ML-r²SCAN shifted to the HSE06 gap gives NaLiMnSe2 (I-4m2) a η_max of an ideal 0.5 μm thick solar cell (direct transitions only) of 1.6 %.
ML-r²SCAN shifted to the HSE06 gap gives Na2Zn2TeO6 (C2/m) a η_max of an ideal 0.5 μm thick solar cell (direct transitions only) of 0.0 %.
ML-r²SCAN+U shifted to the HSE06 gap predicts that Sm2NiMnO6 (No. 14) has a η_max of an ideal 0.5 μm thick solar cell (direct transitions only) of 1.9 %.
ML-r²SCAN shifted to the HSE06 gap gives NaNpZrO5 (No. 15) a η_max of an ideal 0.5 μm thick solar cell (direct transitions only) of 1.4 %.
ML-r²SCAN shifted to the HSE06 gap gives Ba3Fe2O5F2 (No. 119) a η_max of an ideal 0.5 μm thick solar cell (direct transitions only) of 0.0 %.
ML-r²SCAN+rVV10 shifted to the HSE06 gap predicts that K2PdI4F2 (No. 12) has a η_max of an ideal 0.5 μm thick solar cell (direct transitions only) of 16.7 %.
ML-r²SCAN+rVV10 shifted to the HSE06 gap predicts that ZnF2 (Pna21) has a η_max of an ideal 0.5 μm thick solar cell (direct transitions only) of 0.0 %.
ML-r²SCAN+rVV10 shifted to the HSE06 gap predicts that Na2TcBrAt5 (P-6) has a η_max of an ideal 0.5 μm thick solar cell (direct transitions only) of 24.0 %.
ML-r²SCAN shifted to the HSE06 gap gives SrCuPdF6 (No. 149) a η_max of an ideal 0.5 μm thick solar cell (direct transitions only) of 0.0 %.
ML-r²SCAN shifted to the HSE06 gap predicts that Ba2LaTcF12 (No. 1) has a η_max of an ideal 0.5 μm thick solar cell (direct transitions only) of 1.0 %.
ML-r²SCAN shifted to the HSE06 gap + SOC gives AgSb(WO4)2 (No. 147) a η_max of an ideal 0.5 μm thick solar cell (direct transitions only) of 0.5 %.
ML-r²SCAN shifted to the HSE06 gap gives TiW2O8 (P-3m1) a η_max of an ideal 0.5 μm thick solar cell (direct transitions only) of 0.1 %.
ML-r²SCAN+rVV10 shifted to the HSE06 gap gives CsSn2F5 (I4/mmm) a η_max of an ideal 0.5 μm thick solar cell (direct transitions only) of 0.0 %.
ML-r²SCAN shifted to the HSE06 gap predicts that Ba3Ca21W8O48 (No. 14) has a η_max of an ideal 0.5 μm thick solar cell (direct transitions only) of 0.0 %.
ML-r²SCAN shifted to the HSE06 gap predicts that CsTlMo2O8 (P-3m1) has a η_max of an ideal 0.5 μm thick solar cell (direct transitions only) of 0.0 %.
ML-r²SCAN+rVV10 shifted to the HSE06 gap gives H8C7N3O2 (C2) a η_max of an ideal 0.5 μm thick solar cell (direct transitions only) of 0.3 %.
ML-r²SCAN shifted to the HSE06 gap gives Hf9Th2Be8P3N17 (No. 6) a η_max of an ideal 0.5 μm thick solar cell (direct transitions only) of 13.8 %.
ML-r²SCAN+rVV10 shifted to the HSE06 gap predicts that BaHgGeSe4 (Ama2) has a η_max of an ideal 0.5 μm thick solar cell (direct transitions only) of 9.7 %.
ML-r²SCAN+rVV10 shifted to the HSE06 gap predicts that BaSrLaBiO6 (P-1) has a η_max of an ideal 0.5 μm thick solar cell (direct transitions only) of 0.1 %.
ML-r²SCAN shifted to the HSE06 gap gives Na3Al3Te2O12 (No. 230) a η_max of an ideal 0.5 μm thick solar cell (direct transitions only) of 0.0 %.
ML-r²SCAN+U shifted to the HSE06 gap gives ZnV3(PO4)4 (Pm) a η_max of an ideal 0.5 μm thick solar cell (direct transitions only) of 21.7 %.
ML-r²SCAN+rVV10 shifted to the HSE06 gap gives CsKCuBr4 (No. 14) a η_max of an ideal 0.5 μm thick solar cell (direct transitions only) of 20.8 %.
ML-r²SCAN shifted to the HSE06 gap gives PrVS4(SH)2 (No. 2) a η_max of an ideal 0.5 μm thick solar cell (direct transitions only) of 22.0 %.
ML-r²SCAN shifted to the HSE06 gap predicts that CaGa2GeO6 (No. 148) has a η_max of an ideal 0.5 μm thick solar cell (direct transitions only) of 0.0 %.
ML-r²SCAN shifted to the HSE06 gap gives In2HfTeO8 (Cmmm) a η_max of an ideal 0.5 μm thick solar cell (direct transitions only) of 0.6 %.
ML-r²SCAN+rVV10 shifted to the HSE06 gap gives Rb2NpCl6 (No. 225) a η_max of an ideal 0.5 μm thick solar cell (direct transitions only) of 0.1 %.
ML-r²SCAN+rVV10 shifted to the HSE06 gap gives K2TcI4Br2 (No. 12) a η_max of an ideal 0.5 μm thick solar cell (direct transitions only) of 17.6 %.
ML-r²SCAN+U+rVV10 shifted to the HSE06 gap predicts that CaCd2I6 (C2/m) has a η_max of an ideal 0.5 μm thick solar cell (direct transitions only) of 0.7 %.
ML-r²SCAN shifted to the HSE06 gap predicts that Ca2IrTaO6 (P21) has a η_max of an ideal 0.5 μm thick solar cell (direct transitions only) of 2.4 %.
ML-r²SCAN+U shifted to the HSE06 gap gives Ca3Ce2S5Cl2 (No. 139) a η_max of an ideal 0.5 μm thick solar cell (direct transitions only) of 4.3 %.
ML-r²SCAN shifted to the HSE06 gap predicts that Na3LiBe2F8 (No. 14) has a η_max of an ideal 0.5 μm thick solar cell (direct transitions only) of 0.0 %.
ML-r²SCAN shifted to the HSE06 gap predicts that Ag5MnS3 (No. 15) has a η_max of an ideal 0.5 μm thick solar cell (direct transitions only) of 24.8 %.